Neural-network predictions.

## Na2YTlI4Br2 in Pmn2_1
ML-r2SCAN+rVV10 results
hole effective mass: 1.3 m₀

## Be3CdTe4 in P-43m, tellurium diffusing interstitially, path: the easiest
ML-HSE06 on a learned potential's paths results
migration energy barrier: 0.2 eV

## LaSc4Pd5 in P4/mmm, (001) surface
ML-DFT (r2SCAN) results
surface energy: 1.1 J/m2

## Y3Al7GaAu4 in Cmmm, (041) surface
ML-DFT (r2SCAN) results
electron work function: 4.0 eV

## amorphous 36.9Y2O3–46.2SiO2–16.9Nb2O5 (mol%)
ML-DFT (r2SCAN) results
remark: a learned potential made the glass
static dielectric constant ε0: 15

## cubic GaAs(110) with a L12 HfIr3(111) overlayer
ML-r2SCAN+rVV10 with HSE06 band edges results
remark: this method failed a lab check
n-type SBH: 0.5 eV

## cubic CsPbCl3(110) on a tetragonal CuGaS2(110) substrate
ML-r2SCAN+rVV10 with HSE06 band edges results
valence band offset (CsPbCl3 relative to CuGaS2): -0.3 eV

## MgHgCd2S4 in I-42m, point defect Eu_Hg
ML-hybrid DFT (HSE06) results
remark: further charges may be stable
(0/+) level relative to the valence band maximum: 0.6 eV

## (11-1) Ba2MnRuO6 surface in C2/m, from the bulk band edges
ML-hybrid DFT (HSE06) results
ionisation energy: 3.8 eV

## amorphous 58.8SiO2–22.2Ta2O5–8.5B2O3–10.5TiO2 (mol%)
ML-r2SCAN+rVV10 results
remark: a learned potential made the glass
ρ: 4.2 g/cm3

## Ga2GeS in I-42d, neutral point defect V_S, S-rich chemical potentials
ML-DFT (r2SCAN) results
E_form: 3.5 eV

## Sc2V3GeP2 in R-3m
ML-DFT (r2SCAN) results
shear elastic modulus: 78 GPa

## (10-10) ScZn3As3 surface in P6_3mc
ML-DFT (r2SCAN) results
surface energy: 0.6 J/m2

## Mg2Pd4PtTl in Pbam
ML-DFT (r2SCAN) results
shear elastic modulus: 49 GPa

## La6AlZnSbTe4S6 in C2/c
ML-DFT (r2SCAN) results
average electron effective mass: 0.7 m₀

## GaSb/In0.0625Al0.9375As0.25Sb0.75 heterostructure, strained to InAs (110)
ML-HSE06 with spin–orbit coupling results
remark: this method failed a lab check
valence band offset (GaSb relative to In0.0625Al0.9375As0.25Sb0.75): 0.6 eV